However they are worded, all statements below give machine-learned estimates of the named method's results, not calculations or measurements. Some random noise has been added.

If you need the segregation energy (energy change on moving the dopant from inside the semiconductor to its most stable interface site) for a single Te atom replacing Si at an interface site in the Er/SiGe(001) stack (remark: an idealized interface), ML-estimated r2SCAN gives about -4.41 eV.
Property: relaxed adhesion energy (work per area to split the interface, minimized over which surface keeps the impurity); system: the Sb(0001)-on-C54-type TiSi2(111) interface carrying F at a coverage of 1.29 ML (remark: not checked against measurements); ML-estimated r2SCAN value: 0.1 J/m².
As for an interface holding C at an areal density of 2.9 nm^-2 between K(110) and TiAl-ended antiperovskite-type Ti3AlC(001) (remark: this method has passed no lab check, and failed one on pairs that react), the work of separation (relaxed, with the impurity staying on whichever surface gives the lower energy) with ML-estimated r2SCAN+rVV10 comes out at 0.67 J/m2.
For the relaxed film-substrate work of separation of shcherbinaite-type V2O5(001) coated with Cu(111), with a sheet density of 2.4e14 P atoms per cm² at the boundary (remark: this method failed a lab check: a work of adhesion's change between two substrates), ML-estimated r2SCAN+rVV10 yields 0.79 J/m².
